Sr5TeSe4 (R-3m), Se vacancy, in the growth that favours it most / ML-r2SCAN+rVV10 with HSE06 band edges (remark: further charges may be stable) / defect formation energy at mid-gap -0.39 eV